Compound  Symmetry  Method  Result
ordered Al1.5Ga0.5S3  No. 26  ML-r2SCAN+rVV10 and r2SCAN  vibrational frequency with the highest IR intensity 379 1/cm
InAl3Sc3LuN8  No. 6  ML-r2SCANh, of the electrons alone, at long wavelengths  birefringence 0.090
Nb6Ga3Sb3Pd3Rh  Pmmm  ML-r2SCAN meta-GGA  reflectance at 633 nm 55.4 %
Pt2Pd9Co  No. 123  ML-r2SCAN meta-GGA  minimum principal-axis bare plasma energy ħω_p,min 5.11 eV
Cs2RbK2CuSb2  R-3m  ML-r2SCAN with spin–orbit coupling  r²SCAN bandgap including SOC 1.34 eV
CaInGe2  P4/mmm  ML-r2SCAN meta-GGA  reflectance at 650 nm 78.8 %
UCs2O4  No. 40  ML-r2SCAN with spin–orbit coupling  spin-orbit-induced spin splitting in the conduction band 8.0 meV
FeMn2Sb3  No. 8  ML-r2SCAN meta-GGA  ε2 at 1.25 eV excluding the intraband (Drude) term 29.2
Lu3SnC  Pm-3m  ML-r2SCAN meta-GGA  sound velocity vT (shear mode) 2.76 km/s
PaNaPN  No. 129  ML-r2SCAN shifted to the HSE06 gap  birefringence Δn at long wavelengths 0.73
BaB2O4  No. 167  ML-r2SCAN meta-GGA  negative ratio of transverse to axial strain 0.362
LaAlSe2  P3  ML-r2SCAN+rVV10 shifted to the HSE06 gap  n∞ 3.43
Au2Zr2H  No. 16  ML-r2SCAN meta-GGA  cell volume per atom 16.6 Å³ per atom
Co4Th2HfSi3C2Se2  No. 142  ML-r2SCAN meta-GGA  negative ratio of transverse to axial strain 0.257
CoFr2F5  No. 47  ML-r2SCAN+U  gap to the next-higher conduction band in the same spin channel 0.03 eV
Cr2Fe6O9  No. 162  ML-HSE06 hybrid DFT  mass per unit volume 5.61 g/cm^3